Machine-learning estimates, not calculations

| compound | symmetry | case | theory | result |
|---|---|---|---|---|
| Cu2O | - | interstitial Mn atom, q = +2, cuprite | surrogate r2SCAN | migration barrier 0.44 eV |
| SiC | - | diffusing Cr interstitials [+2], 4H | surrogate r2SCAN | migration barrier 3.09 eV |
| orthorhombic YF3 | - | +3 state of Pd on interstitial sites | estimated HSE06 | activation energy for migration 2 eV |
| HfSiO4 | I41/amd | Mn migration by the interstitial mechanism, zircon-type, charge +1 | ML-estimated r2SCAN | energy barrier for diffusion (excluding formation) 0.56 eV |
| ZrSiO$_{4}$ (zirconium silicate) | I4$_{1}$/amd | vanadium hopping between interstitial positions, zircon-type, +3 charge state | estimated r2SCAN | migration barrier 0.81 eV |
| AlAs | - | interstitial Ga atom carrying total charge 0, zinc-blende | estimated r2SCAN | diffusion barrier 1.15 eV |
| SnO2 | P42/mnm | vacancy-mediated Fe_Sn (V_Sn partner) with charge -4, rutile | ML-predicted r2SCAN | migration barrier 2.58 eV |
| C | Fd-3m | chromium migration by the interstitial mechanism, diamond-cubic, charge 0 | surrogate r2SCAN | kinetic barrier to long-range diffusion 2.64 eV |
| Ge | Fd-3m | -1 state of substitutional Cu on the Ge sublattice diffusing with a Ge vacancy, diamond-cubic | surrogate HSE06 | migration energy 1 eV |
| Al2O3 | R-3c | Mo migration by the interstitial mechanism, corundum, charge 0 | estimated HSE06 | migration barrier 2.81 eV |
| In2O3 | Ia-3 | +2 state of Hf(i), bixbyite | ML-predicted r2SCAN | activation energy for migration 2.01 eV |
| TaC | Fm-3m | Lu(Ta) diffusing via V(Ta), rock-salt | estimated r2SCAN | migration barrier 5.28 eV |
| HfO2 | - | +3 state of diffusing Ru interstitials, monoclinic | surrogate HSE06 | long-range migration barrier 3.47 eV |
| bulk 2H-WS2 | - | interstitially diffusing Be [+2] | ML-r2SCAN | diffusion barrier 0.59 eV |
| GeO2 | P42/mnm | mobile interstitial Pt carrying total charge +2, rutile | estimated r2SCAN | migration enthalpy 1.27 eV |
| ZnO | P63mc | Co(i) [+3], wurtzite | ML-predicted r2SCAN | migration energy 1.21 eV |